Estimates, from a fitted model

Columns: ML-estimated band gap E_g [eV]; ML-estimated shear modulus [GPa]; ML-estimated H_V [GPa]; ML-estimated formation energy [eV/at.]
Tl$_2$Ag$_{24}$Ge$_3$O$_{21}$ is 1.5 18.3 2.26 -0.53
AgH2C2Se2N2Cl is 3.2 6.5 1.12 0.03
sodium nickel tin sulfide (Na$_2$NiSn$_3$S$_8$) is 1.5 17.5 1.70 -0.71
TlAsS3 is 2.0 11.1 0.60 -0.20
ytterbium cesium sodium bromide (YbCs$_2$NaBr$_6$) is 3.2 9.1 0.94 -2.13
KSe$_8$Ag$_5$P$_2$ is 1.8 11.1 1.31 -0.31
CsMnTe$_4$V is 0.55 7.3 1.24 -0.63
Na$_{10}$Zn$_4$Ge$_4$Se$_{17}$ is 2.3 12.9 1.66 -0.90
La$_3$Si$_2$Cl$_3$O$_{5.6}$Se$_{1.4}$ is 4.3 32.0 3.94 -3.08
cesium cadmium manganese selenide (Cs$_2$Cd$_{0.1}$Mn$_{0.9}$Se$_2$) is 2.8 8.2 0.84 -1.26
bismuth nickel cobalt sulfide (BiNi$_{0.75}$Co$_{0.25}$S$_3$) is 0.65 27.3 2.14 -0.40
In$_3$Ga$_2$Ag$_3$Te$_3$S$_6$ is 1.8 17.5 2.07 -0.55
Sb4Se3O0.25S2.75 is 1.3 15.1 0.86 -0.29
AgAlSe$_4$Zn$_2$ is 2.4 23.5 2.16 -0.78
Na2PbS3 is 1.9 13.4 0.91 -0.81
AgCuIn$_2$Se$_{0.4}$Te$_{3.6}$ is 0.9 16.8 1.58 -0.32